These calculated values have been blurred a little, so none is exact

## anatase (TiO2), Mg occupying one Ti site as a nearest neighbour of Y substituting for Ti
approximate HSE06 results
binding energy evaluated at the conduction band's bottom: 0.01 eV

## monoclinic ZrO2 in P21/c, Ge-on-Zr substitution and Sr at a site normally held by Zr side by side
approximate HSE06 results
energy lowering upon pairing, Ge_Zr(-2) + Sr_Zr(-2) → Ge_Zr–Sr_Zr(-4): -0.66 eV

## 4H-SiC, Be occupying one Si site next to an interstitial H atom
approximate HSE06 results
reaction energy gain for Be_Si(-1) + H_i(+1) → Be_Si–H_i(0): 2.29 eV

## diamond cubic Si, tin substituting for silicon beside selenium replacing a silicon atom
approximate HSE06 results
pair binding energy at total charge 0: 0.02 eV

## wurtzite GaN, Zn on Ga's site next to interstitial Li
approximate HSE06 results
binding energy (positive if they attract) (Fermi level at mid-gap): 0.65 eV

## monoclinic HfO2, 1NN complex of the Si_Hf substitutional defect with the Ti-on-Hf substitution
approximate HSE06 results
binding energy (positive if they attract) (Si_Hf(-1) + Ti_Hf(-1) → Si_Hf–Ti_Hf(-2)): 0.71 eV

## antiferrodistortive SrTiO3, nearest-neighbor pair of a H atom at an interstitial site and a H interstitial
approximate HSE06 results
remark: sensitive to the host's soft mode; the perfect host can distort, which the reference lacks
binding energy (positive if they attract) (Fermi level at the host's own trapped hole's level): -0.17 eV

## cubic BN, O at a N site beside C in place of one B atom
approximate HSE06 results
binding energy (positive if they attract) (C_B(0) + O_N(+1) → C_B–O_N(+1)): 1.77 eV

## bixbyite In2O3, 1NN complex of one Ti atom in place of a host In atom with Zn at a site normally held by In
approximate HSE06 results
charge-conserving binding energy for Ti_In(+1) + Zn_In(-1) → Ti_In–Zn_In(0): 0.54 eV

## wurtzite ZnO, F_O-Sn_Zn complex
approximate HSE06 results
pair binding energy for a Fermi level at mid-gap: -1.51 eV

## β-Ga2O3, complex of Fe substituting for Ga and a Sn_Ga substitution
approximate HSE06 results
Fermi-level-dependent binding energy at mid-gap: -0.11 eV

## β-Si3N4, B_Si substitutional defect as a nearest neighbour of the C-on-N substitution
approximate HSE06 results
binding energy (attraction positive) for B_Si(-1) + C_N(0) → B_Si–C_N(-1): 0.15 eV

## alpha-quartz SiO2 in P3221, nearest-neighbour configuration of a single As atom replacing Si and the P_Si substitutional defect
approximate HSE06 results
defect-pair binding energy for As_Si(+1) + P_Si(+1) → As_Si–P_Si(+2): -1.19 eV

## InGaZnO4 in P2/m, nearest-neighbour configuration of a single Mg atom replacing Zn and one Li atom in place of a host Zn atom, an ordered alloy
approximate HSE06 results
binding energy of the complex formed via Li_Zn(-1) + Mg_Zn(0) → Li_Zn–Mg_Zn(-1): 0.09 eV

## c-BAs, first-neighbour pair formed by the Si_B substitutional defect and the B monovacancy
approximate HSE06 results
fixed-charge binding energy for Si_B(+1) + v_B(-3) → Si_B–v_B(-2): 1.73 eV

## α-Al2O3 in R-3c, C_O-Zr_Al complex
approximate HSE06 results
remark: C_O–Zr_Al(+4) may not be converged; the host may rearrange around C_O–Zr_Al(+4)
fixed-charge binding energy for C_O(+3) + Zr_Al(+1) → C_O–Zr_Al(+4): -0.99 eV

## C in Fd-3m, one Be atom in place of a host C atom immediately neighbouring the Sn_C substitutional defect
approximate HSE06 results
binding energy (positive if they attract) (Be_C(-1) + Sn_C(0) → Be_C–Sn_C(-1)): 1.81 eV

## bixbyite Sc2O3, nearest-neighbor pair of a Sc vacancy and Si replacing a Sc atom
approximate HSE06 results
binding energy for all-neutral constituents: 4.41 eV

## tungstenite (WS2) in P63/mmc, substitutional Re on the W site in the first coordination shell of a vacancy on the W sublattice
approximate HSE06 results
remark: the donor level of Re_W is probably too deep
neutral complex dissociation energy: 1.77 eV

## bulk 2H-WSe2, vacant Se site in the first coordination shell of Ta substituting for W
approximate HSE06 results
complex binding energy for total charge -1: 0.12 eV

## tetragonal rutile SnO2, empty Sn lattice site with an interstitial H atom as its nearest neighbour
approximate HSE06 results
remark: the host may rearrange around v_Sn–H_i(0); v_Sn–H_i can rearrange into a lower defect; the host may rearrange around v_Sn(-1); v_Sn can rearrange into a lower defect
binding energy associated with v_Sn(-1) + H_i(+1) → v_Sn–H_i(0): 2.13 eV

## HfSiO4 in I41/amd, N on the O site beside a F_O substitution
approximate HSE06 results
pair binding energy for a Fermi level at mid-gap: 0.79 eV

## 2H-MoS2 in P63/mmc, nearest-neighbor pair of an extra, interstitial hydrogen atom and phosphorus replacing a sulfur atom
approximate HSE06 results
defect-pair binding energy for P_S(-1) + H_i(+1) → P_S–H_i(0): 1.61 eV

## ZrSiO4 in I41/amd, F at a site normally held by O as a nearest neighbour of one Al atom in place of a host Si atom
approximate HSE06 results
binding energy, neutral complex from neutral partners: 6.23 eV